Learned estimates of DFT results (not calculations):

an ML model of the study of a defect (r²SCAN+rVV10, against HSE06's band edges) predicts that an As dopant on a P site (As_P) in monoclinic AgPS3 (C2/m, No. 12) (remark: further charges may be stable) has a ΔH_f of the defect at E_F = E_VBM + E_g/2 in its most favorable growth limit of 0.30 eV.